Estimated by a model fitted to DFT

We ran ML-estimated HSE06 on B at a site normally held by Si next to N at an interstitial site in alpha-quartz SiO2 (space group P3221) and found that its binding energy of the pair in charge state +1 is 2.95 eV.

When a nearest-neighbor pair of a Cr interstitial and a Ge atom occupying a Zr site in m-ZrO2 is calculated with estimated HSE06 (remark: shallow levels aren't counted), the +2/+1 level relative to the VBM is 2.73 eV.

We ran surrogate HSE06 on W replacing a Hf atom paired with Zr at a Hf site in HfO2 (space group Pca21) and found that its binding energy (attraction positive) for W_Hf(-3) + Zr_Hf(0) → W_Hf–Zr_Hf(-3) is 0.14 eV.

We ran ML-predicted HSE06 on Be on Al's site next to I on N's site in wurtzite AlN (space group P63mc) and found that its binding energy (Fermi level at the conduction band's bottom) is 1.36 eV.

When a Mn_i interstitial beside indium in place of one germanium atom in germanium is calculated with surrogate HSE06, the binding energy (positive if they attract) (between neutral defects) is 1.14 eV.

We ran estimated HSE06 on one N atom in place of a host O atom as a nearest neighbour of the Zr_Ge substitutional defect in rutile GeO2 and found that its reaction energy gain for N_O(0) + Zr_Ge(0) → N_O–Zr_Ge(0) is -0.27 eV.

We ran estimated HSE06 on an extra, interstitial Mn atom beside N replacing a Si atom in 4H-SiC (space group P63mc) and found that its equilibrium binding energy at mid-gap is 1.95 eV.

When a vacancy left by a missing Si atom and the N_i defect side by side in silicon is calculated with ML-predicted HSE06 (remark: shallow levels aren't counted), the (0/-1) level measured from the valence band maximum is 0.78 eV.

When an extra, interstitial C atom next to interstitial N in wurtzite GaN is calculated with ML-estimated HSE06 (remark: shallow levels aren't counted), the E(+2/+1) − E_VBM is 0.74 eV.

We ran estimated r2SCAN on the Ta_Al-V_Al pair carrying total charge -2 in α-Al2O3 and found that its migration barrier is 2.64 eV.

When one W atom in place of a host Zn atom with O on the Se sublattice as its nearest neighbour in cubic ZnSe is calculated with surrogate HSE06, the pair binding energy (O_Se(0) + W_Zn(0) → O_Se–W_Zn(0)) is 0.4 eV.

When Ni(i)(+2) in GaAs (space group F-43m) (zinc-blende) is calculated with estimated r2SCAN, the long-range migration barrier is 0.6 eV.

When a single Sr atom replacing Si adjacent to the P_Si substitutional defect in beta-Si3N4 is calculated with ML-predicted HSE06, the binding energy (attraction positive) for P_Si(+1) + Sr_Si(-2) → P_Si–Sr_Si(-1) is 1.75 eV.

When the 1NN complex of C on the O sublattice with Ga on the O sublattice in A-type La2O3 is calculated with ML-estimated HSE06, the fixed-charge binding energy (q = +3) is 2.59 eV.

When the Ca_Ga-Sn_Ga complex in β-Ga2O3 is calculated with estimated HSE06, the neutral-state association energy is 3.84 eV.

We ran ML-HSE06 on the B_Ti-Sr_Ti pair in tetragonal SrTiO3 and found that its energy lowering upon pairing, B_Ti(-1) + Sr_Ti(0) → B_Ti–Sr_Ti(-1) is 1.07 eV.